Within ML-r2SCAN+rVV10, cubic CaTe(100) grown on orthorhombic OsSb2(110) (remark: this method failed a lab check) is found to have a work of separation of 0.45 J/m². Within ML-r2SCAN+rVV10, I-42m Zr3GeO8(001) on R-3c Al2O3(01-12) (remark: this method failed a lab check) is found to have a work of separation of 2.81 J/m². Within ML-r2SCAN+rVV10, Immm Sr2PdO3(101) on P42/mnm SnO2(100) (remark: this method failed a lab check) is found to have a work of separation of 0.87 J/m². cubic PbS(100) grown on hexagonal Tb(0001), fit 3 was studied in ML-r2SCAN+rVV10 (remark: this method failed a lab check), where its work of separation equals 2.45 J/m².